Learned estimates of DFT results (not simulated directly).

At the ML-OFR2 level, LaRh$_2$ in Imma, orthorhombic shows a formation energy of -0.7 eV per atom.
At the ML-r²SCAN+rVV10 level, Ta(110) deposited on OsB$_2$(210) (ruthenium diboride structure) (remark: this method failed a lab check) shows a work of separation of 4.8 J/m².